Estimated by a model fitted to DFT

Within estimated HSE, C migration by the vacancy mechanism in Ga2O3 in C2/m (β-phase, on O's site, paired with a vacancy of O, charge +2) is found to have a migration barrier of 2.37 eV.

Within surrogate r²SCAN, interstitial sulfur (S_i) diffusion in rhombohedral yttrium oxide fluoride in R-3m (-2 charge state) is found to have a migration barrier of 1.7 eV.

Within ML-estimated HSE, interstitial nitrogen (N_i) diffusion in rutile stannic oxide in P42/mnm (-1 charge state) is found to have a migration barrier of 1.78 eV.

Diffusion of silicon-site magnesium via silicon vacancies in 4H-carborundum in P63mc (-2 charge state) was studied in ML-estimated HSE, where its migration barrier equals 3.79 eV.

Within surrogate HSE, interstitial chromium (Cr_i) diffusion in garnet Y3Al5O12 in Ia-3d (neutral) is found to have a migration barrier of 0.72 eV.

Interstitial iodine (I_i) diffusion in polar orthorhombic hafnium dioxide in Pca21 (+3 charge state) was studied in ML-r²SCAN, where its migration barrier equals 1.61 eV.

Within estimated HSE, interstitial gold (Au_i) diffusion in corundum aluminium oxide in R-3c (+2 charge state) is found to have a migration barrier of 1.94 eV.

La migration by the interstitial mechanism in BeO in P63mc (wurtzite, charge +3) was studied in ML-HSE, where its migration barrier equals 2.52 eV.

Within ML-predicted r²SCAN, interstitial arsenic (As_i) diffusion in wurtzite aluminium nitride in P63mc (+1 charge state) is found to have a migration barrier of 1.13 eV.

Within ML-estimated HSE, diffusion of indium-site strontium via indium vacancies in zincblende indium(III) phosphide in F-43m (-4 charge state) is found to have a migration barrier of 2.05 eV.

Pd migration by the interstitial mechanism in ZnSe in F-43m (zinc-blende, charge +1) was studied in estimated r²SCAN, where its migration barrier equals 0.2 eV.

Diffusion of gallium-site yttrium via gallium vacancies in zincblende gallium(III) phosphide in F-43m (-3 charge state) was studied in ML-estimated HSE, where its migration barrier equals 2.33 eV.